Compound; Symmetry; Case; Theory; Ionization potential (IP) [eV]
orthorhombic Mg3HfO5; #63; (0 0 1) facet, from the bulk band edges; ML-r²SCAN+rVV10; 6.51
orthorhombic MoSiO5; #51; (2 0 1) facet, from the bulk band edges; ML-HSE; 9.55
tetragonal LiInS2; #140; (1 0 0) facet, from the bulk band edges; ML-HSE; 7.18
triclinic Ga3As2Se4S2; #2; (0 2 1) facet, from the bulk band edges; ML-HSE; 6.06